Estimated by a model fitted to DFT

## diamond cubic Si, interstitial Co next to interstitial F
surrogate HSE06 results
remark: shallow levels aren't counted
thermodynamic charge transition level (+2/0) from the valence band: 0.26 eV